Q: What does ML-r2SCAN meta-GGA give for tetragonal Be2 Cd1 N2 (#134)?
A: The energy separation ΔE to the next valence band is 0.01 eV.